Values estimated by a neural network for known or invented materials

Formula, Space group, Theory, Result
Mg₄Si₂O₇(OH)₂, #36, ML-DFT-HSE06, high-frequency relative permittivity 2.49
LaTiSbO6, P2/c, ML-DFT-r2SCAN, static ε_r 19.9